# Predictions of a model fitted to DFT for real and hypothetical materials (not simulated directly)

ML-r2SCAN+U and HSE06 run on Lu2Pa2O7 [P1] finished: infrared intensity sum = 12258 km/mol
ML-PBEsol+U run on Nd2V2O7 [Fd-3m] finished: infrared intensity sum = 19466 km/mol